Ga$_{2}$SbTe$_{3}$ (space group Immm); ML-DFT-HSE06; predicted band gap: 0.00 eV
AcAlO$_{3}$ (space group Pm$\bar{3}$m); ML-DD-r²SCANH with spin-orbit coupling; predicted band gap: 6.46 eV